A fitted model's guesses (not first-principles results)

We ran ML-r²SCAN on the interface between PdIn and Si(110) and found that its interface energy E_int is 0.6 J/m^2. We ran ML-r²SCAN on the interface between Cr and GaSb(001) and found that its interface energy E_int is 1.6 J/m^2.